Output of a DFT surrogate for possibly hypothetical materials

ML-r²SCAN predicts that orthorhombic ZrOF2 in #29 has a mean linear thermal expansion at 300 K of 10.8 ppm/K.
ML-r2SCAN, quasi-harmonic to first order gives SrHf4Sn3TeO13 in Pnma a mean linear thermal expansion at 300 K by r2SCAN of 6.2 10⁻⁶/K.
ML-r²SCAN gives D019 Mg3Sn a mean linear thermal expansion at 300 K of 22.0 ppm/K.
ML-r2SCAN+rVV10 gives trigonal Sr2Pt in #164 a mean linear thermal expansion at 300 K of 14.5 ppm/K.
ML-r2SCAN, quasi-harmonic to first order predicts that hexagonal Hf3LaC4 in #194 has a mean linear thermal expansion at 300 K by r2SCAN of 6.4 10⁻⁶/K.
ML-r2SCAN+U predicts that N7U7O30 in R-3 has a mean linear thermal expansion at 300 K of 6.1 ppm/K.
ML-r²SCAN gives monoclinic GaPtY2 in #11 a mean linear thermal expansion at 300 K of 11.2 ppm/K.
ML-r2SCAN, quasi-harmonic to first order gives cubic Sr7Zn16V6 in #225 a mean linear thermal expansion at 300 K by r2SCAN of 17.6 10⁻⁶/K.